Values estimated by a neural network for real and hypothetical materials.

CuMnScO4 in P4122
functional: ML-r2SCAN+U
me*: 2.01 mₑ

CsEuZnO3 in Cmcm
functional: ML-r2SCAN
me*: 12.6 mₑ

BeSiF6 in R-3m
functional: ML-r2SCAN
me*: 0.65 mₑ

ZnNa₂H₂F₈ in C2/m, monoclinic
functional: ML-r2SCAN+U
me*: 6.0 mₑ

Mo₁₄H₁₄ClNO₄ in P1̄, triclinic
functional: ML-r2SCAN+rVV10
me*: 5.6 mₑ

SnInICl₂ in P1̄, triclinic
functional: ML-r2SCAN+rVV10
me*: 0.57 mₑ

TcK₃O₃ in Cmcm, orthorhombic
functional: ML-r2SCAN
me*: 14.2 mₑ

Ga₆Ta₄Ba₃Ge₆O₃₄ in P2, monoclinic
functional: ML-r2SCAN
me*: 0.57 mₑ

YLaRb₂Se₄ in P2/m, monoclinic
functional: ML-r2SCAN+rVV10
me*: 0.61 mₑ

Sc₄Li₃Na₃Se₉ in Pnn2, orthorhombic
functional: ML-r2SCAN, without spin-orbit coupling, over all directions
me*: 1.08 mₑ

Th2H2TeS2 in R-3m
functional: ML-r2SCAN+rVV10
me*: 0.93 mₑ

Ac3PuPa2SeN8 in I4mm
functional: ML-r2SCAN
me*: 10.7 mₑ